None of the values below was calculated or measured; each is a machine-learned estimate of what the named method would yield. Some random noise has been added.

For reference, the ML-HSE06 binding energy (energy released when two neutral defects form a neutral pair) for a complex of substitutional O on the Ge site and a single Al interstitial at nearest-neighbour separation in SiGe (F-43m) is about 4.18 eV.
In ML-HSE06, the neutral-pair binding energy (positive when the pair is more stable than its separate neutral parts) associated with H occupying one Ge site with vanadium at a site normally held by Ge as its nearest neighbour in SiGe (F-43m) is 2.6 eV.
Next is a single Pd interstitial bound to the Si2V complex in Ge (remark: all defects neutral), where ML-HSE06 puts the interstitial trapping energy at 3.9 eV.
For a system consisting of a single vanadium interstitial directly beside P on a host lattice site in Ge (Fd-3m), the ML-HSE06 pair binding strength (energy by which the neutral pair lies below its separate neutral constituents) is 0.7 eV.
Entry for interstitial Ru held at a single S3V defect in silicon: ML-HSE06 sequential binding energy (energy with which the preformed neutral cluster holds one further neutral interstitial) = 1.3 eV.
With exchange and correlation described by ML-HSE06, the complex binding energy (sum of the two neutral formation energies minus that of the neutral pair) for the Cl_i defect paired with interstitial Ag at nearest-neighbour distance in germanium is 0.9 eV.
What does ML-HSE06 give for the defect-pair binding energy of silicon containing Ag at an interstitial site and one Pt atom in an interstitial position as nearest neighbours (remark: all defects neutral)? about 0.8 eV.
The pair binding strength (energy by which the neutral pair lies below its separate neutral constituents) that ML-HSE06 assigns to germanium containing one Ru atom in an interstitial position and Zr at an interstitial site as nearest neighbours is about 1.7 eV.
With exchange and correlation described by ML-HSE06, the interstitial trapping energy (energy before capture minus energy after, neutral charge states throughout) for a cluster of two Ga substituted next to a vacancy in Ge after capturing one S atom in an interstitial position is 4.5 eV.
ML-HSE06 predicts the total binding energy for a monovacancy with two P and two Sn substituted in its first shell in germanium (remark: all defects neutral) to be 4.01 eV.
The ML-HSE06 number for the defect binding energy (pair and separate parts all uncharged, positive means bound) of a complex of vanadium occupying one Ge site and one As atom in place of a host Si atom at nearest-neighbour separation in SiGe is 1.2 eV.
